Estimated by a model fitted to DFT

Calculations on orthorhombic VB(111)/hexagonal TaS2(0001) with estimated r2SCAN+rVV10 yield a work of separation of 1.56 J/m². With estimated r2SCAN+rVV10, we obtain for tetragonal AcOBr(001)/cubic BaSnO3(100) a work of separation of 0.45 J/m². With estimated r2SCAN+rVV10, we obtain for rhombohedral Ni3Se2(10-11)/lorándite TlAsS2(001) (remark: this method failed a lab check: work of separation) a work of separation of 0.52 J/m².